cubic K₄Ba(CN₂)₃(100) (Im-3m, #229)
functional: ML-r2SCAN
ionisation energy: 2.81 eV